Estimated by a model fitted to DFT

formula & space group & case & functional & remark & result \\
\hline
2H-WSe2 & P63/mmc & Mo_W substitutional defect and Ti occupying one W site on neighbouring sites & ML-HSE06 & - & charge-neutral pair binding energy -0.09 eV \\
bixbyite Sc2O3 & - & Cu interstitial in charge state +1 & surrogate HSE06 & - & migration barrier 0.7 eV \\
bixbyite In2O3 & - & Be at a site normally held by In in the first coordination shell of one B atom in place of a host In atom & estimated HSE06 & - & binding energy (positive if they attract) (B_In(+1) + Be_In(+1) → B_In–Be_In(+2)) 0.61 eV \\
monoclinic HfO2 & - & Na at an interstitial site next to an empty Hf lattice site & ML-estimated HSE06 & - & binding energy (attraction positive) for v_Hf(-1) + Na_i(+1) → v_Hf–Na_i(0) 2.39 eV \\
alpha-quartz GeO2 & P3121 & beryllium in place of one germanium atom beside silver at a germanium site & ML-HSE06 & shallow levels aren't counted & ε(-2/-3) above the valence band maximum 3.78 eV \\
α-Al2O3 & - & F_O-Mn_i complex & ML-predicted HSE06 & shallow levels aren't counted & location of ε(+5/+4) above the valence band edge 0.41 eV \\
bixbyite Y2O3 & - & complex of Li on the Y sublattice and one F atom in place of a host O atom at nearest-neighbour separation & estimated HSE06 & - & defect-pair binding energy for F_O(+1) + Li_Y(0) → F_O–Li_Y(+1) 0.66 eV \\
BAs & F-43m & interstitial tantalum diffusion, zinc-blende, charge 0 & ML-estimated r2SCAN & - & diffusion barrier 2.52 eV \\
HfZrO4 & Pc & F on O's site next to interstitial Be, an ordered alloy & surrogate HSE06 & - & binding energy with the Fermi level at the conduction band's bottom 0.9 eV \\
monoclinic ZrO2 & P21/c & Ga on Zr's site next to interstitial Zr & ML-HSE06 & - & association energy for Ga_Zr(-1) + Zr_i(+1) → Ga_Zr–Zr_i(0) 1.39 eV \\
YOF & R-3m & migration of interstitial S, rhombohedral, charge 0 & surrogate r2SCAN & - & migration barrier 1.09 eV \\
zircon, ZrSiO4 & - & first-neighbour pair formed by Te occupying one O site and Ta on the Si sublattice & ML-estimated HSE06 & - & binding energy (positive if they attract) (Fermi level at the valence band's top) -0.42 eV \\